Estimates, from a fitted model

Columns: ML-estimated band gap [eV]; ML-estimated mean atomic volume [Å³ per atom]; ML-estimated hardness [gigapascals]
Si₀.₉Pb₀.₁: 0.52 21.2 6.9
Mg0.8Co0.2GeO3: 3.9 11.01 7.9
KNa0.97Tb0.03S: 3.0 26.1 0.80
Ba₂CaW₀.₉Rh₀.₁O₆: 2.7 14.69 8.4
BaK₈Se₅: 2.5 36.0 0.55
La0.53Sr2.47Mn2O7: 1.8 12.37 8.9
Ca3ZnNb2O9: 3.9 12.11 8.3
Cs₂Gd₂Sb₂Se₉: 1.5 31.4 1.42
BaPdSe₂: 0.9 27.2 1.70
Sr₂Mg₀.₉₉Zn₀.₀₁MoO₆: 2.7 12.25 10.1
BaMg₃WN₄: 2.2 14.52 8.5
CNOS: 3.3 16.15 1.25
Tl2Si0.06Ge1.94Se5: 1.7 28.5 0.95
Hf₀.₃₇₂Zr₁.₄₈₈CuS₄: 1.1 20.4 3.56
AgAuO₄: 1.3 12.98 3.87
Sr₃WSe₅: 1.2 27.7 2.31